Estimated by a model fitted to DFT

{"compound": "Mg(10-10) grown on Ni(100)", "method": "ML-r²SCAN+rVV10", "work of separation per unit area [J/m2]": 3.19}
{"compound": "TaS3(10-1) grown on Pt2Si3(0001)", "method": "ML-r²SCAN+rVV10", "work of separation per unit area [J/m2]": 0.83}
{"compound": "NbRu(101) grown on MgB2(0001)", "method": "ML-r²SCAN+rVV10", "work of separation per unit area [J/m2]": 5.52}
{"compound": "TiSi2(010) (Cmcm) grown on LaRh2(100)", "method": "ML-r²SCAN+rVV10", "work of separation per unit area [J/m2]": 3.78}
{"compound": "C2/m Ni3Sn4(001) on C2/m Al2O3(100)", "method": "ML-r²SCAN+rVV10", "remark": "this method failed a lab check: work of separation", "work of separation per unit area [J/m2]": 0.51}
{"compound": "Cu(110) grown on Y3Ge5(010)", "method": "ML-r²SCAN+rVV10", "work of separation per unit area [J/m2]": 2.22}
{"compound": "Au2O3(010) grown on Y2S3(10-1)", "method": "ML-r²SCAN+rVV10", "work of separation per unit area [J/m2]": 1.7}
{"compound": "Ti3Ge(101) grown on MgGeP2(100)", "method": "ML-r²SCAN+rVV10", "remark": "this method failed a lab check: work of separation", "work of separation per unit area [J/m2]": 3.05}
{"compound": "LaSeF(10-12) grown on WS2(0001)", "method": "ML-r²SCAN+rVV10", "work of separation per unit area [J/m2]": 0.42}
{"compound": "Sn(110) grown on VH2(111)", "method": "ML-r²SCAN+rVV10", "work of separation per unit area [J/m2]": 1.18}
{"compound": "V3B4(001) grown on Y5Si3(10-10)", "method": "ML-r²SCAN+rVV10", "work of separation per unit area [J/m2]": 3.47}
{"compound": "AuSn(10-10) grown on CaF2(111)", "method": "ML-r²SCAN+rVV10", "remark": "this method failed a lab check: work of separation", "work of separation per unit area [J/m2]": 0.26}